AlCr2MnO6 (aluminum chromium manganese oxide) (R3) / ML-r2SCAN+U (remark: without LO-TO splitting) / maximum zone-center phonon frequency (no LO-TO splitting) 690 1/cm